Ca6TaSb10Pd in No. 193; ML-r2SCAN+rVV10; interband part of Im ε(ω) at a photon energy of 2 eV 15.4
FrAu2I3 in No. 63; ML-r2SCAN+rVV10; energy separation ΔE to the next valence band 0.009 eV
PbOs3(PO4)6 in No. 146; ML-r²SCAN; energy distance to the next-lowest conduction band with the same spin orientation 0.03 eV
LiIn2MoPSe5 in No. 5; ML-r2SCAN+rVV10; largest frequency gap in the phonon band structure 72 1/cm
film of LaZn5 (10-10) [P6/mmm] on MgNb2O6 (100) [Pbcn]; ML-r2SCAN+rVV10; potential step due to the interface dipole 1.42 eV
Sr2Pt2Sn3 in P63/mcm; ML-r²SCAN; maximum Drude plasma frequency 3.73 eV
AuAlTe2 in No. 2; ML-r2SCAN+rVV10 shifted to the HSE06 gap; index of refraction at 589 nm 3.44
RbCa2Ta2Ti2AgO12 in No. 14; ML-r2SCAN, of the electrons alone, at long wavelengths; birefringence 0.102
β-hafnium nitride iodide; ML-r2SCAN+rVV10; effective mass of holes in the a–b plane 0.59 m_0
Ta6NbC2 in No. 12; ML-r²SCAN; rms Fermi velocity ⟨v_F²⟩^(1/2) 4.32 ×10⁵ m/s
I2OCl5 in No. 107; ML-r2SCAN+rVV10 shifted to the HSE06 gap; absorption coefficient at 589 nm from direct transitions 12.6 per μm
CrTe3O8 in No. 84; ML-r2SCAN shifted to the HSE06 gap; ordinary index no at 589 nm (E ⊥ c) 2.09
La2NiZnN in No. 123; ML-r2SCAN+rVV10; density of states at the Fermi energy including spin-orbit interaction 0.67 per eV per atom
SmY2Pd2 in No. 12; ML-r²SCAN; light transmittance τv of a 10 nm layer 34.6 %
RbLiPdF6 in P312; ML-r²SCAN; effective mass of holes in the a–b plane 15.7 m_0
Y2TiFGe2 in No. 26; ML-r²SCAN; elastic stiffness constant C33 160 GPa
Nd4NiSi3O13 in No. 173, at 300 K; ML-r²SCAN; median vg of heat-carrying phonons 2.76 km/s
TaVSbTe6 in No. 15; ML-r2SCAN+rVV10; absolute value of the spin polarization at EF 1.3 %
YGa on Ge(001); ML-r2SCAN with HSE06 band edges (remark: this method failed a lab check); EF − Ev at the interface 0.33 eV
TlAl2IO8 in No. 65; ML-r2SCAN shifted to the HSE06 gap; n (E ∥ c, λ = 589 nm) 2.05
Ga3CuGePd12 in No. 107; ML-r²SCAN; reflectance (λ = 650 nm) 63.1 %
Cd3(LaO3)2 in No. 58; ML-r²SCAN; gravimetric heat capacity at constant volume (298 K) 0.334 J/(g K)
Sr6La4Mn15Zn2Ag3 in No. 111; ML-r²SCAN; ωp,min 0.73 eV
Sr3ZnGa6Ag3Au2 in Imm2; ML-r²SCAN; interband part of Im ε(ω) at a photon energy of 2 eV 16.3